Surrogate-model predictions (not simulated directly)

At the ML-r²SCAN level, Ga3MgLa in Cmcm, no. 63 shows an interband ε2 at 1 eV of 23.6.
According to ML-r²SCAN, PdWNi6 in P4/mmm, no. 123 has an interband ε2 at 1 eV of 75.
According to ML-r²SCAN, AuSc4SSe2 in P2/m, no. 10 has an interband ε2 at 1 eV of 23.0.
According to ML-r²SCAN, PtRh2La in R-3m, no. 166 has an interband ε2 at 1 eV of 55.2.
At the ML-r²SCAN level, SnPd6Se2 in Fmmm, no. 69 shows an interband ε2 at 1 eV of 38.4.
At the ML-r²SCAN level, NiRu2Te4 in Fd-3m shows an interband ε2 at 1 eV of 25.6.
According to ML-r²SCAN, Zn2Cu4Ti3 in C2/m, no. 12 has an interband ε2 at 1 eV of 37.8.
According to ML-r²SCAN, TiZr2Ge3Se3 in Ima2, no. 46 has an interband ε2 at 1 eV of 15.5.
According to ML-r²SCAN, Co2HoGe2 in I4/mmm, no. 139 has an interband ε2 at 1 eV of 28.6.
At the ML-r²SCAN level, Ga3Rh4Mg in P4/mmm, no. 123 shows an interband ε2 at 1 eV of 21.7.
At the ML-r²SCAN level, Ca2Au15Sn2 in R-3m shows an interband ε2 at 1 eV of 44.9.
According to ML-r²SCAN, Pd2NiCu11Al14Th2 in P4/m, no. 83 has an interband ε2 at 1 eV of 41.8.
According to ML-r²SCAN, Ga6TaIr in Amm2 has an interband ε2 at 1 eV of 24.5.
At the ML-r²SCAN level, In16La3Sr4Ba in I-4, no. 82 shows an interband ε2 at 1 eV of 40.0.
At the ML-r²SCAN level, Fe2Ag4Cu in Cmmm, no. 65 shows an interband ε2 at 1 eV of 32.1.
At the ML-r²SCAN level, Sn3Sc in Pm-3m, no. 221 shows an interband ε2 at 1 eV of 46.1.
At the ML-r²SCAN level, Ir5FeMg4 in P4/mmm, no. 123 shows an interband ε2 at 1 eV of 22.1.
According to ML-r²SCAN, Bi6Au2Pt in P-31m, no. 162 has an interband ε2 at 1 eV of 63.
At the ML-r2SCAN+U+rVV10 level, Mn2CuO6 in P-31m, no. 162 shows an interband ε2 at 1 eV of 7.4.
According to ML-r²SCAN, TaNb2Mn9 in R-3m has an interband ε2 at 1 eV of 45.1.
At the ML-r²SCAN level, MnHfSi2 in Immm, no. 71 shows an interband ε2 at 1 eV of 33.7.
According to ML-r²SCAN, InAg10Sn4SbAu16 in I4/mmm, no. 139 has an interband ε2 at 1 eV of 49.0.
According to ML-r²SCAN, AgRh2Ca6 in P-31m, no. 162 has an interband ε2 at 1 eV of 29.9.
According to ML-r²SCAN, Y2Ir in Pnma has an interband ε2 at 1 eV of 24.6.
At the ML-r²SCAN level, AlPt5P in P4/mmm, no. 123 shows an interband ε2 at 1 eV of 28.3.
According to ML-r²SCAN, PdNa3Sr in Pm-3m, no. 221 has an interband ε2 at 1 eV of 20.1.
At the ML-r²SCAN level, K3PtIn in Im-3 shows an interband ε2 at 1 eV of 17.5.
At the ML-r²SCAN level, Au12YCa3 in P4/mmm, no. 123 shows an interband ε2 at 1 eV of 23.9.
At the ML-r²SCAN level, Al4TaSc5 in P-6m2, no. 187 shows an interband ε2 at 1 eV of 31.8.
At the ML-r²SCAN level, Pt2Ru2AlNb2Ta in P-6, no. 174 shows an interband ε2 at 1 eV of 33.1.
At the ML-r²SCAN level, InCuAg6 in P4/mmm, no. 123 shows an interband ε2 at 1 eV of 16.6.
At the ML-r²SCAN level, BiInCd in F-43m, no. 216 shows an interband ε2 at 1 eV of 86.